Estimates for ideal, clean interfaces

[ML-predicted r2SCAN+rVV10] NbPd3(001)/ZnGa2Se4(100) (remark: this method failed a lab check: work of separation): work of separation W_sep = 2.09 J/m²
[ML-predicted r2SCAN+rVV10] KAs(001)/RbIO3(11-20): work of separation W_sep = 0.65 J/m²
[ML-predicted r2SCAN+rVV10] VH2(111)/MoN(11-20): work of separation W_sep = 2.91 J/m²
[ML-predicted r2SCAN+rVV10] I41/amd YSi2(101) on I-42m Ag2ZnSnS4(001) (remark: this method failed a lab check: work of separation): work of separation W_sep = 1.37 J/m²
[ML-predicted r2SCAN+rVV10] Ti6O(0001)/LuS(100): work of separation W_sep = 2.28 J/m²
[ML-predicted r2SCAN+rVV10] WO2(111)–AgMg(110) interface (remark: this method has passed no lab check, and failed one on pairs that react): work of separation W_sep = 1.49 J/m²
[ML-predicted r2SCAN+rVV10] monoclinic MoO2(10-1)/Ba2ZrO4(110) (remark: this method failed a lab check: work of separation): work of separation W_sep = 1.56 J/m²
[ML-predicted r2SCAN+rVV10] Cr(110)/Cr2AlC(10-10): work of separation W_sep = 4.01 J/m²
[ML-predicted r2SCAN+rVV10] BaSO4(100)–Mo(110) interface (remark: this method failed a lab check: a work of adhesion's change between two substrates): work of separation W_sep = 0.82 J/m²
[ML-predicted r2SCAN+rVV10] In(101)/RbCl(100) (remark: this method failed a lab check: work of separation): work of separation W_sep = 0.26 J/m²
[ML-predicted r2SCAN+rVV10] V2AlC(0001)/K2Se3(100) (remark: this method failed a lab check: work of separation): work of separation W_sep = 3.22 J/m²
[ML-predicted r2SCAN+rVV10] hexagonal NbN(10-10)/CaWO4(101) (remark: this method failed a lab check: work of separation): work of separation W_sep = 0.68 J/m²
[ML-predicted r2SCAN+rVV10] Zr2InN(0001)/YTaO4(001) (remark: this method failed a lab check: work of separation): work of separation W_sep = 2.23 J/m²
[ML-predicted r2SCAN+rVV10] Sc2C(01-11)/TaNi2(112): work of separation W_sep = 3.59 J/m²
[ML-predicted r2SCAN+rVV10] RbHoS2(0001)/La2O2Te(101): work of separation W_sep = 0.85 J/m²
[ML-predicted r2SCAN+rVV10] Ra(110)/LaNi2(111): work of separation W_sep = 1.05 J/m²